Surrogate-model predictions (not first-principles results)

crystal & space group & functional & remark & highest Γ-point phonon frequency [cm-1] \\
\hline
Zr$_{4}$SiSeO$_{12}$ & P2$_{1}$ & ML-HSE06 & without LO-TO splitting & 995 \\
Ho$_{2}$Sc$_{2}$Cd$_{13}$Ni$_{2}$ & R3 & ML-r²SCAN & without LO-TO splitting & 210 \\
CuMg14CdO16 & Pmmm & ML-r²SCAN+U & without LO-TO splitting & 638 \\
Eu$_{3}$IrO$_{6}$ & Ia$\bar{3}$ & ML-r²SCAN+U & without LO-TO splitting & 591 \\